Surrogate-model predictions

[ML-predicted r2SCAN+rVV10] orthorhombic SrZnO2(001) with a L12-ordered CuAu3(111) overlayer (remark: this method failed a lab check: work of separation): work of separation (WoS) = 1.3 J/m²
[ML-predicted r2SCAN+rVV10] cubic TaC(100) with a hexagonal Zr(10-11) overlayer: work of separation (WoS) = 3.8 J/m²
[ML-predicted r2SCAN+rVV10] trigonal Si3N4(10-10) with a rutile-type IrO2(100) overlayer (remark: this method failed a lab check: work of separation): work of separation (WoS) = 4.3 J/m²
[ML-predicted r2SCAN+rVV10] orthorhombic Nb2B3(010) with a Chevrel-phase Mo3Te4(10-11) overlayer: work of separation (WoS) = 2.3 J/m²
[ML-predicted r2SCAN+rVV10] rhombohedral Ga2O3(01-12) with a Nowotny–Juza LiZnN(110) overlayer: work of separation (WoS) = 2.1 J/m²
[ML-predicted r2SCAN+rVV10] hexagonal CrSi2(10-10) with a rhombohedral RbNdS2(10-14) overlayer: work of separation (WoS) = 1.4 J/m²
[ML-predicted r2SCAN+rVV10] CuZn(110) on top of HfSiO4(101) (zircon structure) (remark: this method failed a lab check: a work of adhesion's change between two substrates): interfacial cleavage energy = 1.2 J/m²
[ML-predicted r2SCAN+rVV10] tetragonal LaOF(101) with a trigonal HfS2(0001) overlayer: work of separation (WoS) = 0.4 J/m²
[ML-predicted r2SCAN+rVV10] I4/mcm Nb5Si3(100) on P4/mbm RbAlF4(001) (remark: this method failed a lab check: work of separation): work of separation (WoS) = 0.3 J/m²
[ML-predicted r2SCAN+rVV10] Pm-3m ScAl3(111) on P-3m1 HfS2(0001) (remark: this method failed a lab check: work of separation): work of separation (WoS) = 0.7 J/m²
[ML-predicted r2SCAN+rVV10] orthorhombic Ag2BaSnSe4(001) with a body-centered cubic Ta(100) overlayer (remark: this method failed a lab check: work of separation): work of separation (WoS) = 2.6 J/m²
[ML-predicted r2SCAN+rVV10] body-centered cubic Mo(100) with a body-centered cubic Nb(100) overlayer: work of separation (WoS) = 5.3 J/m²
[ML-predicted r2SCAN+rVV10] I41/amd Sn(100) on Pnma PdGe(011): work of separation (WoS) = 1.3 J/m²
[ML-predicted r2SCAN+rVV10] cubic YPd3(100) with a cubic TaN(100) overlayer: work of separation (WoS) = 2.9 J/m²
[ML-predicted r2SCAN+rVV10] Ce(111) on top of Al-terminated V2AlC(0001) (211 MAX structure) (remark: this method has passed no lab check, and failed one on pairs that react): interfacial cleavage energy = 2.6 J/m²
[ML-predicted r2SCAN+rVV10] Fm-3m Co2MnGe(111) on P-3m1 SrMg2As2(10-11) (remark: this method failed a lab check: work of separation): work of separation (WoS) = 1.9 J/m²
[ML-predicted r2SCAN+rVV10] P-6m2 ZrTe(10-11) on Pnma BaH2(001) (remark: this method failed a lab check: work of separation): work of separation (WoS) = 1.3 J/m²
[ML-predicted r2SCAN+rVV10] rhombohedral LiRhO2(0001) with a cubic SrMg(111) overlayer (remark: this method failed a lab check: work of separation): work of separation (WoS) = 1.9 J/m²
[ML-predicted r2SCAN+rVV10] tetragonal ScPO4(100) with a tetragonal Bi2O2Se(101) overlayer: work of separation (WoS) = 0.4 J/m²
[ML-predicted r2SCAN+rVV10] cubic La2Hf2O7(110) with a CsCl-type ErMg(110) overlayer (remark: this method failed a lab check: work of separation): work of separation (WoS) = 1.3 J/m²
[ML-predicted r2SCAN+rVV10] pyroxene-type BiGaO3(001) with a monoclinic La2Si2O7(011) overlayer: work of separation (WoS) = 0.8 J/m²
[ML-predicted r2SCAN+rVV10] rhombohedral Ni3S2(21-31) with a rhombohedral Pd20Te7(11-20) overlayer: work of separation (WoS) = 1.4 J/m²
[ML-predicted r2SCAN+rVV10] cubic NaCl(100) with a rhombohedral MoB2(01-12) overlayer (remark: this method failed a lab check: work of separation): work of separation (WoS) = 0.7 J/m²
[ML-predicted r2SCAN+rVV10] hexagonal Hf2S(10-10) with a hexagonal YB2(10-10) overlayer: work of separation (WoS) = 4 J/m²